Values estimated by a neural network for possibly hypothetical materials (not simulated directly)

* CrIrAl5 (P4/mmm): ML-r²SCAN plasma frequency 5.12 eV
* TaCr3Pd4Se20 (Cmcm): ML-r2SCAN+rVV10 plasma frequency 1.61 eV
* Sc₂Ta₂Ga₂Si₂Ge (R3m): ML-r²SCAN plasma frequency 2.61 eV
* Ca₆Mg₂In (P3̄m1): ML-r²SCAN plasma frequency 3.16 eV
* BaAu₂GaAl₄ (P4/nmm): ML-r²SCAN plasma frequency 4.85 eV
* Ba₄PtSi₃ (Pmm2): ML-r²SCAN plasma frequency 2.08 eV
* Lu₂Ta₆V₃ReSi₂₄ (C222): ML-r²SCAN plasma frequency 2.41 eV
* Ba₂YPd₄Zn₃ (P4̄m2): ML-r²SCAN plasma frequency 3.40 eV
* BaAl₅ (Cmcm): ML-r²SCAN plasma frequency 4.09 eV
* Lu₄MnReSn₂Bi₃ (P6̄m2): ML-r2SCAN, from the Fermi surface mean plasma frequency 1.99 eV
* Fe3O3Rh2 (Pmmm): ML-r²SCAN plasma frequency 3.29 eV
* Zn12CdSb5AsIr3 (C2/m): ML-r²SCAN plasma frequency 2.73 eV
* Ca5In2Sn (P63/mmc): ML-r²SCAN plasma frequency 1.88 eV
* Lu7TiCu7ReSi8 (P4/mmm): ML-r²SCAN plasma frequency 2.60 eV
* CuNi2Mg10 (Cmcm): ML-r²SCAN plasma frequency 4.68 eV
* Sr₃Sc₂Ga₁₂Fe₂Rh₄ (Immm): ML-r²SCAN plasma frequency 2.08 eV